According to ML-DFT (r2SCAN), SbH₈Pt₇Au₂₄ in I-42m has a shear modulus of 27 GPa.

At the ML-r²SCAN+rVV10 with HSE06 band edges level, the C(110) (diamond structure)–K(110) interface shows an n-type barrier height of 3.6 eV.

At the ML-DFT (r2SCAN) level, LiTaZnAgS₄ in P-1 (calculated at 300 K) shows an isotopically pure κph of 1.0 W m-1 K-1.

According to ML-RPBE, a (110)-oriented surface of Hf₅S₄ in I4/m has a DFT-RPBE adsorption energy E_ads of H of -0.3 eV.

According to ML-DFT (r2SCAN), the (121) surface of Mg3Pd4As4 in Immm has a surface energy per unit area of 0.6 J m⁻².

According to ML-DFT (r2SCAN), the (100) surface of HfIrZnAl in F-43m has a surface energy per unit area of 1.8 J m⁻².

At the ML-r²SCAN+rVV10 with HSE06 band edges level, Pnma Sr₂Si(001) covered by P-6m2 LiPd(0001) (remark: this method failed a lab check) shows an n-type barrier height of 0.6 eV.

At the ML-DFT (r2SCAN) level, the neutral O vacancy (VO) in CaBi₂O₄ in P4₁22 (under oxygen-rich conditions) shows an E_f of 3.4 eV.

At the ML-DFT (r2SCAN) level, K9Hf3B3P4N6 in I-43d shows an orientation-averaged linear expansion coefficient α(300 K) of 15 ppm/°C.

According to ML-DFT (r2SCAN), Ho₄HfSc₂TiRe₈Os₈ in P3m1 has a ΔEf of -0.4 eV per atom.

At the ML-DFT (PBEsol) level, In₈Si₃GeAu₂₀ in Cmcm shows a K0 of 107 GPa.

At the ML-r²SCAN+rVV10 level, amorphous Hf47Ti32Fe21 oxide (remark: a learned potential made the glass) shows a modulus of elasticity of 129 GPa.